Rough figures, taken from calculations and perturbed at random

Q: What does approximate hybrid DFT (HSE06) give for hafnium-site aluminum complexed with hafnium-site zirconium (Al_{Hf}–Zr_{Hf}) in monoclinic hafnium oxide in No. 14 (remark: the host may rearrange around Al_Hf–Zr_Hf(+1))?
A: The (1+/0) level's depth below the conduction band minimum is 5.61 eV.

Q: What does approximate hybrid DFT (HSE06) give for a substitutional arsenic atom complexed with the chlorine interstitial (As_{Si}–Cl_{i}) in silicon (Si)?
A: The (2+/0) level's depth below the conduction band minimum is 0.61 eV.